Estimated by a model fitted to DFT

estimated HSE06 gives the Hf vacancy paired with an extra, interstitial Cr atom in polar orthorhombic HfO2 a binding energy (positive if they attract) (v_Hf(-1) + Cr_i(+3) → v_Hf–Cr_i(+2)) of 4.32 eV.
surrogate HSE06 gives Mg on the Zr sublattice with Li at a site normally held by Zr as its nearest neighbour in m-ZrO2 (remark: shallow levels aren't counted) a -3/-5 level relative to the VBM of 2.37 eV.
estimated HSE06 predicts that the first-neighbour pair formed by substitutional C on the Al site and Sb occupying one Al site in α-Al2O3 has a binding energy (Fermi level at mid-gap) of 0.9 eV.
surrogate HSE06 predicts that an extra, interstitial Cu atom paired with a Si interstitial in silicon (remark: shallow levels aren't counted) has a +2/+1 thermodynamic level (from VBM) of 0.12 eV.
estimated HSE06 predicts that the S_As-Y_Ga complex in zinc-blende GaAs has a binding energy (positive if they attract) (S_As(+1) + Y_Ga(0) → S_As–Y_Ga(+1)) of 0.33 eV.
estimated HSE06 hybrid DFT gives K on Ti's site next to interstitial vanadium (V, which isn't a vacancy) in anatase TiO2 [I41/amd] an association energy (K_{Ti}^3- + vanadium_{i}^2+ -> (K_{Ti}-vanadium_{i})^-, positive if bound) of 0.85 eV.
ML-r2SCAN gives interstitial P atoms [+1] in 3C-SiC a long-range migration barrier of 1.87 eV.
estimated r2SCAN predicts that vacancy-mediated As_F (V_F partner) with charge -1 in orthorhombic YF3 has a diffusion barrier of 1.66 eV.